## monoclinic Ba3SnO5(101) surface in P21
ML-r2SCAN+rVV10 results
VBM depth below vacuum: 4.06 eV

## monoclinic SiAs(001) surface in C2/c
ML-DFT-r2SCAN results
VBM depth below vacuum: 5.54 eV

## rhombohedral ordered MgHf0.5Ti0.5O3(02-21) surface in R3
ML-DFT-r2SCAN results
VBM depth below vacuum: 6.58 eV

## NaZnAlS3 in Pmn21, (010) surface
ML-DFT-r2SCAN results
VBM depth below vacuum: 5.47 eV

## monoclinic CaCuO2(001) surface in C2/m
ML-DFT-r2SCAN results
VBM depth below vacuum: 3.25 eV

## tetragonal KAlSi2S6(211) surface in I4/mcm
ML-r2SCAN+rVV10 results
VBM depth below vacuum: 5.79 eV

## monoclinic CaPuO2I(10-1) surface in P21/m
ML-DFT-r2SCAN results
VBM depth below vacuum: 3.27 eV

## orthorhombic Sr2CeO4(110) surface in Pbam
ML-r2SCAN+rVV10 results
VBM depth below vacuum: 3.80 eV